Q: What does ML-DFT-r2SCAN give for monoclinic RbGa5Te8 (001) in P2?
A: The ionisation energy is 2.95 eV.

Task: estimate the ML-DFT-r2SCAN result for tetragonal Gd2Pt2Bi in P4/mbm.
Answer: E_form -1.13 eV/atom

Task: estimate the ML-r2SCAN+rVV10 with HSE06 band edges result for monolayer GaTe on Nb2CS2 (remark: this method failed a lab check).
Answer: electron Schottky barrier 1.74 eV

Q: What does ML-r2SCAN+rVV10 with HSE06 band edges give for the HfSiS–MoSSe monolayer (Se side down) interface (remark: this method failed a lab check)?
A: The electron Schottky barrier is 1.17 eV.